Surrogate-model predictions (not calculations):

formula & space group & theory & result \\
\hline
Ta2Nb2Si2H & C2/m & ML-r2SCAN & plasma energy in r2SCAN 4.1 eV \\
Ni15IrSn4 & P-4m2 & ML-r2SCAN & plasma frequency 2.7 eV \\